ML-r2SCAN with hybrid band edges predicts that B2Si2O7/InP (remark: a learned potential made the glass; this method failed a lab check) has a ΔE_c (B2Si2O7 minus InP) of 4.85 eV.
ML-r2SCAN with hybrid band edges gives Ta2Zr2O9/GaN (remark: a learned potential made the glass; this method failed a lab check) a ΔE_c (Ta2Zr2O9 minus GaN) of 1.32 eV.